Formula  Symmetry  Functional  Mean electron mass [electron masses]
YScTe3  Pnma, no. 62  ML-r2SCAN+rVV10  0.90
Li3TiNi6P9O32  R3, no. 146  ML-r2SCAN+U  41
NaCdF3  R3c  ML-DFT (r2SCAN)  0.52
Li3Ag3Sb2Te4S4  C2/m, no. 12  ML-r2SCAN+rVV10  0.45
Cs3K2Rb5Ca5F20  P-1  ML-DFT (r2SCAN)  0.54
Na4HfGa2Sn14As  P1  ML-r2SCAN+rVV10  0.41
C16Li15N3OZn  P2_1/c, no. 14  ML-r2SCAN+rVV10  1.34
Fr2PdTe2  Immm, no. 71  ML-DFT (r2SCAN)  0.68